Rough figures, taken from calculations and perturbed at random

formula  symmetry  case  functional  remark  result
m-ZrO2  -  La_Zr-V_O complex  approximate HSE06  -  binding energy (positive if they attract) (between neutral defects) 3.81 eV
A-type La2O3  -  vacancy of O next to a vacancy of O  approximate HSE06  -  ε(-1/-2) above the valence band maximum 4.46 eV
hafnon, HfSiO4  -  Si_Hf-H_i pair  approximate HSE06  -  E_B (neutral) 2.5 eV
zinc-blende GaAs  -  Sn interstitial with charge +2  approximate HSE06  -  diffusion barrier (in all three dimensions) 1.04 eV
bixbyite In2O3  -  C on O's site next to W on In's site  approximate HSE06  C_O–W_In(+7) has rearranged away from the named sites; the host may rearrange around C_O–W_In(+7); C_O–W_In(+7) may not be converged; the host may rearrange around C_O(+4); a level of C_O–W_In may be missing  complex binding energy for total charge +7 -3.87 eV
wurtzite AlN  -  C_N substitutional defect and substitutional Be on the Al site side by side  approximate HSE06  -  energy lowering upon pairing, Be_Al(0) + C_N(0) → Be_Al–C_N(0) 0.79 eV
β-Si3N4  -  one B atom in place of a host Si atom immediately neighbouring the O-on-N substitution  approximate HSE06  the host may rearrange around O_N(-1)  complex binding energy for total charge -2 -0.26 eV
β-Ga2O3  -  vacant Ga site with one Ti atom in place of a host Ga atom as its nearest neighbour  approximate HSE06  -  transition level above valence band (0/-2) 1.51 eV
bixbyite Sc2O3  -  single Al atom replacing Sc paired with Mg at a site normally held by Sc at nearest-neighbour distance  approximate HSE06  the host may rearrange around Al_Sc–Mg_Sc(+1)  transition level above valence band (+1/0) 1.07 eV
cubic Y2O3  -  Ca on Y's site next to N on O's site  approximate HSE06  the host may rearrange around Ca_Y–N_O(+5); Ca_Y–N_O(+5) may not be converged; the host may rearrange around Ca_Y(+1)  energy gain upon Ca_Y(+1) + N_O(+4) → Ca_Y–N_O(+5) 1.23 eV
bulk 2H-MoS2  -  O_S-Se_S complex  approximate HSE06  -  stabilization energy of the pair in O_S(0) + Se_S(0) → O_S–Se_S(0) 0.11 eV
alpha-Al2O3  -  first-neighbour pair formed by interstitial H and Ga at a site normally held by Al  approximate HSE06  some electrons of Ga_Al–H_i(-2) may be the host's own  binding energy for Ga_Al(-1) + H_i(-1) → Ga_Al–H_i(-2) 0.02 eV
rhombohedral LaAlO3  R-3c  Ca substituting for La next to substitutional Hf on the Al sublattice  approximate HSE06  -  binding energy (Fermi level at the conduction band's bottom) 0.38 eV
Cu2O  Pn-3m  N at an O site beside N at an O site  approximate HSE06  -  fixed-charge binding energy for N_O(0) + N_O(+1) → N_O–N_O(+1) 0.15 eV
orthorhombic Si2N2O  -  N_O substitution beside Al replacing a Si atom  approximate HSE06  -  -1/-2 thermodynamic level (from VBM) 3.43 eV
HfO2  -  -6 state of Sr_Hf + V_Hf complex, polar orthorhombic  approximate r2SCAN  -  diffusion barrier (along [0 0 1]) 2.68 eV
GaP  F-43m  +2 state of the interstitial Ge atom, zinc-blende  approximate r2SCAN  -  migration energy (in all three dimensions) 1.18 eV
zinc-blende InP  -  complex of substitutional Cd on the In sublattice and O on the P site  approximate HSE06  -  energy gain upon Cd_In(-1) + O_P(+1) → Cd_In–O_P(0) 0.62 eV
B4 ZnO  -  Mg occupying one Zn site next to one Cl atom in place of a host O atom  approximate HSE06  -  fixed-charge binding energy (q = +1) -0.16 eV
rutile TiO2  -  H interstitial beside Ga replacing a Ti atom  approximate HSE06  sensitive to the host's soft mode  pair binding energy for a Fermi level at the host's own trapped hole's level -0.4 eV
SiGe, ordered as zinc blende (the real alloy is random)  -  V_Ge defect and substitutional As on the Si site side by side  approximate HSE06  As_Si–v_Ge(0) can rearrange into a lower defect; v_Ge(-1) can rearrange into a lower defect  binding energy associated with As_Si(+1) + v_Ge(-1) → As_Si–v_Ge(0) 1.29 eV
B1 MgO  -  N at an O site beside N at an O site  approximate HSE06  -  binding energy (attraction positive) for N_O(-1) + N_O(0) → N_O–N_O(-1) 0.49 eV
In0.5Ga0.5As, with In and Ga in alternate (001) planes (the real alloy is mostly random)  -  S_As substitutional defect directly beside a vacancy on the Ga sublattice  approximate HSE06  v_Ga can rearrange into a lower defect  binding energy at E_F = mid-gap 0.78 eV
diamond  -  P_C substitution beside Mg on the C site  approximate HSE06  -  complex binding energy for total charge -1 1.25 eV
3C-SiC  F-43m  B substituting for Si directly beside Al occupying one Si site  approximate HSE06  -  binding energy (positive if they attract) (Al_Si(-1) + B_Si(0) → Al_Si–B_Si(-1)) 0.09 eV
wurtzite GaN  -  B on the Ga site beside an Al_Ga substitution  approximate HSE06  -  pair binding energy for a Fermi level at the valence band's top -0.2 eV
zinc-blende GaSb  -  Be_Ga-Te_Sb complex  approximate HSE06  -  pair binding energy (Be_Ga(-1) + Te_Sb(+1) → Be_Ga–Te_Sb(0)) 0.15 eV
tetragonal SrTiO3  -  Co(i), q = +3, unpaired electrons: 2  approximate r2SCAN  If the spin changes on the way, to 4 unpaired electrons, the barrier in HSE06 could be as low as 1.76 eV  migration barrier (in all three dimensions) 2.03 eV
quartz-type GeO2  -  interstitial Ar atoms in the 0 charge state  approximate HSE06  -  long-range migration barrier (along [0 0 1]) 0.31 eV
hexagonal BN  -  N on B's site  approximate HSE06  the host may rearrange around N_B(-1)  energy of the 0/-1 transition above the valence band top 5.47 eV
quartz (SiO2)  P3221  lithium atom at an interstitial site beside gallium at a silicon site  approximate HSE06  Ga_Si–Li_i(-2) can rearrange into a lower defect; the host may rearrange around Ga_Si–Li_i(-2); some electrons of Ga_Si–Li_i(-2) may be the host's own; Ga_Si–Li_i can rearrange into a lower defect  charge transition level (0/-2) below the conduction band minimum 0.65 eV
bcc Nb  -  Cr_Nb–V_Nb complex  approximate r2SCAN  -  energy barrier for diffusion (excluding formation) (in all three dimensions) 0.73 eV